Estimated by a model fitted to DFT

{"formula": "TiSrO3", "sg": "I4/mcm, tetragonal", "case": "Se_{i} diffusion, tetragonal, q = +6", "xc": "surrogate DFT (r2SCAN)", "migration barrier [eV]": 2.94}
{"formula": "ZnO", "sg": "P6_3mc, hexagonal", "case": "N_{i} diffusion, wurtzite, q = -3", "xc": "ML-estimated DFT (r2SCAN)", "migration barrier [eV]": 1.69}
{"formula": "CdTe", "sg": "F-43m, cubic", "case": "vacancy-assisted diffusion of substitutional Sb on Cd sites, zinc-blende, q = -1", "xc": "estimated DFT (r2SCAN)", "migration barrier [eV]": 1.39}
{"formula": "CaF2", "sg": "Fm-3m, cubic", "case": "Zr_{i} diffusion, fluorite-type, q = +4", "xc": "estimated hybrid DFT (HSE06)", "migration barrier [eV]": 2.88}